Machine-learning estimates, not calculations

We ran ML-estimated r2SCAN meta-GGA on Zr migration by the interstitial mechanism in GaSb (F-43m) (zinc-blende, charge +4) and found that its migration barrier is 1.8 eV.

When Cd migration by the interstitial mechanism in ZnTe (F-43m) (zinc-blende, charge +2) is calculated with estimated r2SCAN meta-GGA, the migration barrier is 0.5 eV.

When Cl$_\text{i}$ diffusion in ZrO$_{2}$ (P4$_{2}$/nmc) (tetragonal, triply positive) is calculated with surrogate HSE06 hybrid DFT, the migration barrier is 1.56 eV.

We ran estimated r2SCAN meta-GGA on diffusion of Si-site Cl via Si vacancies in SiC (P6$_{3}$mc) (4H, doubly negative) and found that its migration barrier is 4.43 eV.

We ran ML-r2SCAN meta-GGA on Fe migration by the interstitial mechanism in ZnO (P63mc) (wurtzite, charge +3) and found that its migration barrier is 0.92 eV.

When Sn$_\text{i}$ diffusion in Al$_{2}$O$_{3}$ (R-3c) (corundum, doubly positive) is calculated with ML-predicted r2SCAN meta-GGA, the migration barrier is 2.59 eV.

When Fe$_\text{i}$ diffusion in SiGe (F-43m) (ordered zinc-blende, triply positive) is calculated with ML-predicted r2SCAN meta-GGA, the migration barrier is 0.86 eV.

When Co$_\text{i}$ diffusion in GeO$_{2}$ (P3$_{1}$21) (α-quartz, net charge 0) is calculated with ML-r2SCAN meta-GGA, the migration barrier is 0.4 eV.

We ran estimated r2SCAN meta-GGA on Hf migration by the vacancy mechanism in Y2O3 (Ia-3) (bixbyite, on Y's site, paired with a vacancy of Y, charge -2) and found that its migration barrier is 3.15 eV.

When Hf$_\text{i}$ diffusion in Y$_{3}$Al$_{5}$O$_{12}$ (Ia-3d) (garnet, net charge 0) is calculated with ML-HSE06 hybrid DFT, the migration barrier is 1.19 eV.